Surrogate-model predictions

Formula & Space group & System & Functional & Remark & Result \\
\hline
HfZrO$_{4}$ & #7 & Ta dopant on a Zr site paired with a Be dopant on a Hf site, an ordered alloy & estimated HSE06 & shallow levels aren't counted & (1-/2-) defect level above the top of the valence band 5.12 eV \\
tetragonal ZrO$_{2}$ & - & Ni diffusing interstitially, +2 charge state & estimated r2SCAN & - & migration barrier 2.3 eV \\
ZnO & - & Pd diffusing interstitially, +2 charge state & estimated r2SCAN & - & migration barrier 1.01 eV \\
2H-MoS2 & P63/mmc & Fe on Mo's site next to Ge on Mo's site & surrogate HSE06 & - & binding energy E$_{b}$ for E$_{F}$ at the CBM (positive if bound) -0.14 eV \\
α-quartz SiO$_{2}$ & #154 & Si vacancy paired with a Lu dopant on a Si site & ML-predicted HSE06 & shallow levels aren't counted & (1-/2-) defect level above the top of the valence band 4.43 eV \\
GaAs & - & Y diffusing interstitially, +3 charge state & estimated r2SCAN & - & migration barrier 1.55 eV \\
CuAu-I ordered InGaAs$_{2}$ & #115 & Mo dopant on an In site paired with a Mn dopant on a Ga site, an ordered alloy & ML-estimated HSE06 & - & binding energy E$_{b}$ for Mn$_{\mathrm{Ga}}^{1-}$ + Mo$_{\mathrm{In}}^{1+}$ ⇌ (Mn$_{\mathrm{Ga}}$–Mo$_{\mathrm{In}}$)$^{0}$ (positive if bound) 0.32 eV \\
GaN & - & W dopant on a Ga site paired with a B dopant on a Ga site & ML-predicted HSE06 & - & binding energy E$_{b}$ for B$_{\mathrm{Ga}}^{0}$ + W$_{\mathrm{Ga}}^{0}$ ⇌ (B$_{\mathrm{Ga}}$–W$_{\mathrm{Ga}}$)$^{0}$ (positive if bound) 0.27 eV \\